Al1 Cr2 S8 Ti2 in Imm2 | ML-r2SCAN meta-GGA | energy offset ΔE to the next same-spin valence band: 0.090 eV
Mg1 Ni2 O4 in I4_1/a | ML-r²SCAN+U | energy offset ΔE to the next same-spin valence band: 0.068 eV
O35 Pd3 Se9 Sr9 V2 in P-4m2 | ML-r2SCAN meta-GGA | energy offset ΔE to the next same-spin valence band: 0.012 eV
Co4 F15 Sb1 Tl4 in Pm-3m | ML-r²SCAN+U+rVV10 | energy offset ΔE to the next same-spin valence band: 0.005 eV
MgCu2Si2GeO9 in P-1 | ML-r²SCAN+U | energy offset ΔE to the next same-spin valence band: 0.006 eV
Br1 H5 O7 S2 V1 in P2_1/m | ML-r²SCAN+U | energy offset ΔE to the next same-spin valence band: 0.006 eV
Be6 Co1 O8 Zn1 in P4/mmm | ML-r²SCAN+U | energy offset ΔE to the next same-spin valence band: 0.025 eV
N2 Np1 O8 Sr2 Zr3 in I4/mmm | ML-r2SCAN meta-GGA | energy offset ΔE to the next same-spin valence band: 0.035 eV
Ba1 F8 Ir1 Mg1 in I-4m2 | ML-r2SCAN meta-GGA | energy offset ΔE to the next same-spin valence band: 0.018 eV
Fe1 Mg1 O1 Te1 in Cmc2_1 | ML-r2SCAN meta-GGA | energy offset ΔE to the next same-spin valence band: 0.066 eV
Cd28 Er1 H1 Mn7 Se36 in P3m1 | ML-r2SCAN meta-GGA | energy offset ΔE to the next same-spin valence band: 0.010 eV
Ac1 Ce1 I2 O2 in P4mm | ML-r²SCAN+rVV10 | energy offset ΔE to the next same-spin valence band: 1.758 eV